- amorphous Zr55Hf30Al15 oxynitride with 39% N: ML-r2SCAN with HSE06's shift (remark: a learned potential made the glass; this method failed a lab check) refractive index at 633 nm 2.412